Estimates, from a fitted model

For each compound: ML-estimated fundamental gap [electron volts]; ML-estimated temperature of fusion [K]
BaTaNSe2: 0.99 1649
BiBaFO2: 3.43 1363
Li0.1Zn0.3Ge1.7Ga0.9N3: 3.14 1617
BaSeCl4: 3.22 740
La4S3O4: 2.79 1935
Mg0.736Ga2Fe0.184O4: 4.03 1928
AgSmBaS3: 2.45 1550
Ag6Ge2S7: 1.95 1041